Estimates for ideal, clean interfaces

Within ML-predicted r²SCAN+rVV10, cubic ScPd3(110)/cubic SrTl(110) is found to have a work of separation per unit area of 2.79 J/m2.

Within ML-predicted r²SCAN+rVV10, Fm-3m NbN(100) on Fm-3m Co2MnGa(100) is found to have a work of separation per unit area of 3.24 J/m2.

Within ML-predicted r²SCAN+rVV10, bcc W(110)/rock-salt LiI(111) (remark: this method failed a lab check: work of separation) is found to have a work of separation per unit area of 0.51 J/m2.

orthorhombic FeAl6(001)/α-V3S(101) was studied in ML-predicted r²SCAN+rVV10, where its work of separation per unit area equals 3.14 J/m2.